TaRuS4 (2L)
functional: ML-r²SCAN+rVV10
remark: this method failed a lab check
W_sep: 0.364 J m⁻²

Co3Se4Cl (2L)
functional: ML-r²SCAN+rVV10
remark: this method failed a lab check
W_sep: 0.419 J m⁻²

Li2Hf(OH)6 (2L)
functional: ML-r²SCAN+rVV10
remark: this method failed a lab check
W_sep: 0.504 J m⁻²

bilayer PtTe
functional: ML-r²SCAN+rVV10
remark: this method failed a lab check
W_sep: 0.712 J m⁻²

bilayer ScAgSb2S6
functional: ML-r²SCAN+rVV10
remark: this method failed a lab check
W_sep: 0.319 J m⁻²

MoMnSeO6 (2L)
functional: ML-r²SCAN+rVV10
remark: this method failed a lab check
W_sep: 0.473 J m⁻²

TaAg2Se3 (2L)
functional: ML-r²SCAN+rVV10
remark: this method failed a lab check
W_sep: 0.341 J m⁻²

Nb3SiTe6 (2L)
functional: ML-r²SCAN+rVV10
remark: this method failed a lab check
W_sep: 0.360 J m⁻²

LuOI (2L)
functional: ML-r²SCAN+rVV10
remark: this method failed a lab check
W_sep: 0.265 J m⁻²

TaS2Br2 (2L)
functional: ML-r²SCAN+rVV10
remark: this method failed a lab check
W_sep: 0.224 J m⁻²

bilayer NiSeO3(H2O)
functional: ML-r²SCAN+rVV10
remark: this method failed a lab check
W_sep: 0.348 J m⁻²

bilayer ZrCl3F
functional: ML-r²SCAN+rVV10
remark: this method failed a lab check
W_sep: 0.181 J m⁻²

bilayer Ti2PS2
functional: ML-r²SCAN+rVV10
remark: this method failed a lab check
W_sep: 0.371 J m⁻²

bilayer MnBr2
functional: ML-r²SCAN+rVV10
remark: this method failed a lab check
W_sep: 0.195 J m⁻²

AgSbP2S6 (2L)
functional: ML-r²SCAN+rVV10
remark: this method failed a lab check
W_sep: 0.265 J m⁻²

Zr5P2S4 (2L)
functional: ML-r²SCAN+rVV10
remark: this method failed a lab check
W_sep: 0.374 J m⁻²

bilayer AuS
functional: ML-r²SCAN+rVV10
remark: this method failed a lab check
W_sep: 0.377 J m⁻²

bilayer Na2Hf(OH)6
functional: ML-r²SCAN+rVV10
remark: this method failed a lab check
W_sep: 0.456 J m⁻²

bilayer SiSb2Te4
functional: ML-r²SCAN+rVV10
remark: this method failed a lab check
W_sep: 0.329 J m⁻²

bilayer SbCl3
functional: ML-r²SCAN+rVV10
remark: this method failed a lab check
W_sep: 0.200 J m⁻²

Mg2Tl2Se5 (2L)
functional: ML-r²SCAN+rVV10
remark: this method failed a lab check
W_sep: 0.284 J m⁻²

bilayer V2CuS4
functional: ML-r²SCAN+rVV10
remark: this method failed a lab check
W_sep: 0.423 J m⁻²

Cu2As4S3Cl2 (2L)
functional: ML-r²SCAN+rVV10
remark: this method failed a lab check
W_sep: 0.351 J m⁻²